an ML model of a dielectric-dependent hybrid with spin–orbit coupling predicts that KTa0.5Nb0.5O3/NaSbO3 on SrTiO3(001) (remark: this method failed a lab check) has a barrier height for holes going from KTa0.5Nb0.5O3 to NaSbO3 of 0.6 eV.
an ML model of a dielectric-dependent hybrid with spin–orbit coupling gives PbHf0.25Ti0.75O3/Ba0.5Pb0.5Hf0.5Ti0.5O3 grown on LaScO3(001) (remark: this method failed a lab check) a barrier height for holes going from PbHf0.25Ti0.75O3 to Ba0.5Pb0.5Hf0.5Ti0.5O3 of 0.4 eV.
an ML model of a dielectric-dependent hybrid with spin–orbit coupling predicts that Ba0.5Pb0.5TiO3/SrZrO3 on PrScO3(001) (remark: this method failed a lab check) has a barrier height for holes going from Ba0.5Pb0.5TiO3 to SrZrO3 of 1.3 eV.
an ML model of a dielectric-dependent hybrid with spin–orbit coupling predicts that Ba0.5Sr0.5Sn0.25Ge0.75O3/SrSnO3 grown on NaNbO3(001) (remark: this method failed a lab check) has a barrier height for holes going from Ba0.5Sr0.5Sn0.25Ge0.75O3 to SrSnO3 of 0.8 eV.
an ML model of a dielectric-dependent hybrid with spin–orbit coupling predicts that β-AlGaO3/β-Al0.25In0.5Ga1.25O3 grown on β-In0.25Ga1.75O3(010) (remark: this method failed a lab check) has a barrier height for holes going from β-AlGaO3 to β-Al0.25In0.5Ga1.25O3 of -0.1 eV.
an ML model of a dielectric-dependent hybrid with spin–orbit coupling predicts that Ca0.5Pb0.5SnO3/CaZr0.75Sn0.25O3 grown on BaHf0.75Ge0.25O3(001) (remark: this method failed a lab check) has a barrier height for holes going from Ca0.5Pb0.5SnO3 to CaZr0.75Sn0.25O3 of 1.1 eV.
an ML model of a dielectric-dependent hybrid with spin–orbit coupling predicts that KTaO3/CaZrO3 grown on Ba0.5Pb0.5TiO3(001) (remark: this method failed a lab check) has a barrier height for holes going from KTaO3 to CaZrO3 of 0.2 eV.
an ML model of a dielectric-dependent hybrid with spin–orbit coupling gives β-AlGaO3/β-AlIn0.25Ga0.75O3 grown on β-Ga2O3(010) (remark: this method failed a lab check) a barrier height for holes going from β-AlGaO3 to β-AlIn0.25Ga0.75O3 of 0.1 eV.
an ML model of a dielectric-dependent hybrid with spin–orbit coupling gives β-Al0.75In0.25GaO3/β-(Al0.375Ga0.625)2O3 grown on β-Al0.5Ga1.5O3(−201) (remark: this method failed a lab check) a barrier height for holes going from β-Al0.75In0.25GaO3 to β-Al0.75Ga1.25O3 of 0.2 eV.
an ML model of a dielectric-dependent hybrid with spin–orbit coupling predicts that Ba0.5Sr0.5Hf0.25Sn0.75O3/CaHf0.5Ti0.5O3 on AgTaO3(001) (remark: this method failed a lab check) has a barrier height for holes going from Ba0.5Sr0.5Hf0.25Sn0.75O3 to CaHf0.5Ti0.5O3 of -0.5 eV.
an ML model of a dielectric-dependent hybrid with spin–orbit coupling gives β-Al0.5In0.25Ga1.25O3/β-Al1.25In0.5Ga0.25O3 on β-Al0.75Ga1.25O3(−201) (remark: this method failed a lab check) a barrier height for holes going from β-Al0.5In0.25Ga1.25O3 to β-Al1.25In0.5Ga0.25O3 of 0.0 eV.
an ML model of a dielectric-dependent hybrid with spin–orbit coupling predicts that PbSnO3/La0.5Y0.5ScO3 grown on BaZrO3(001) (remark: this method failed a lab check) has a barrier height for holes going from PbSnO3 to La0.5Y0.5ScO3 of 0.5 eV.
an ML model of a dielectric-dependent hybrid with spin–orbit coupling predicts that KTa0.75Nb0.25O3/PbHf0.25Ti0.75O3 grown on KTaO3(001) (remark: this method failed a lab check) has a barrier height for holes going from KTa0.75Nb0.25O3 to PbHf0.25Ti0.75O3 of -1.0 eV.
an ML model of a dielectric-dependent hybrid with spin–orbit coupling predicts that β-AlIn0.25Ga0.75O3/β-Al0.25In0.25Ga1.5O3 grown on β-Al0.75Ga1.25O3(−201) (remark: this method failed a lab check) has a barrier height for holes going from β-AlIn0.25Ga0.75O3 to β-Al0.25In0.25Ga1.5O3 of -0.2 eV.
an ML model of a dielectric-dependent hybrid with spin–orbit coupling gives KNbO3/NaTaO3 grown on YLuO3(001) (remark: this method failed a lab check) a barrier height for holes going from KNbO3 to NaTaO3 of 0.2 eV.
an ML model of a dielectric-dependent hybrid with spin–orbit coupling gives β-Al1.5In0.25Ga0.25O3/β-Al0.25In0.5Ga1.25O3 on β-Al1.5Ga0.5O3(001) (remark: this method failed a lab check) a barrier height for holes going from β-Al1.5In0.25Ga0.25O3 to β-Al0.25In0.5Ga1.25O3 of -0.5 eV.
an ML model of a dielectric-dependent hybrid with spin–orbit coupling gives Ba0.5Pb0.5Hf0.75Ge0.25O3/KTa0.75Nb0.25O3 grown on PbTiO3(001) (remark: this method failed a lab check) a barrier height for holes going from Ba0.5Pb0.5Hf0.75Ge0.25O3 to KTa0.75Nb0.25O3 of 0.8 eV.
an ML model of a dielectric-dependent hybrid with spin–orbit coupling gives β-Al0.25In0.5Ga1.25O3/β-(Al0.125Ga0.875)2O3 grown on β-Ga2O3(−201) (remark: this method failed a lab check) a barrier height for holes going from β-Al0.25In0.5Ga1.25O3 to β-Al0.25Ga1.75O3 of 0.4 eV.
an ML model of a dielectric-dependent hybrid with spin–orbit coupling gives β-Al0.5In0.25Ga1.25O3/β-Al0.75In0.25GaO3 on β-Al1.25In0.25Ga0.5O3(001) (remark: this method failed a lab check) a barrier height for holes going from β-Al0.5In0.25Ga1.25O3 to β-Al0.75In0.25GaO3 of 0.1 eV.
an ML model of a dielectric-dependent hybrid with spin–orbit coupling gives β-Al0.25In0.5Ga1.25O3/β-AlIn0.5Ga0.5O3 on β-Al0.25In0.25Ga1.5O3(010) (remark: this method failed a lab check) a barrier height for holes going from β-Al0.25In0.5Ga1.25O3 to β-AlIn0.5Ga0.5O3 of 0.2 eV.
an ML model of a dielectric-dependent hybrid with spin–orbit coupling gives β-AlIn0.5Ga0.5O3/β-Al0.5Ga1.5O3 on β-Ga2O3(010) (remark: this method failed a lab check) a barrier height for holes going from β-AlIn0.5Ga0.5O3 to β-Al0.5Ga1.5O3 of -0.1 eV.
an ML model of a dielectric-dependent hybrid with spin–orbit coupling predicts that KTa0.25Nb0.75O3/Ba0.5Sr0.5HfO3 on PbSnO3(001) (remark: this method failed a lab check) has a barrier height for holes going from KTa0.25Nb0.75O3 to Ba0.5Sr0.5HfO3 of 0.6 eV.
an ML model of a dielectric-dependent hybrid with spin–orbit coupling gives β-AlGaO3/β-(In0.125Ga0.875)2O3 grown on β-AlIn0.25Ga0.75O3(001) (remark: this method failed a lab check) a barrier height for holes going from β-AlGaO3 to β-In0.25Ga1.75O3 of -0.1 eV.
an ML model of a dielectric-dependent hybrid with spin–orbit coupling predicts that SrZrO3/PbZr0.75Ti0.25O3 grown on SrHfO3(001) (remark: this method failed a lab check) has a barrier height for holes going from SrZrO3 to PbZr0.75Ti0.25O3 of -1.4 eV.